Surrogate-model predictions

C (Fd-3m), Mg on C's site next to W on C's site by ML-predicted HSE06 → binding energy evaluated at the valence band's top 2.86 eV
cubic BAs (F-43m), cobalt interstitial beside tin substituting for boron by ML-predicted HSE06 → binding energy evaluated at the valence band's top -0.54 eV
2H-AlN, As in place of one N atom next to Si replacing an Al atom by estimated HSE06 → complex binding energy for total charge +3 -0.85 eV
monoclinic HfO2 (P21/c), first-neighbour pair formed by a single Cd atom replacing Hf and a single Y atom replacing Hf by ML-estimated HSE06 → reaction energy gain for Cd_Hf(+1) + Y_Hf(0) → Cd_Hf–Y_Hf(+1) 0.74 eV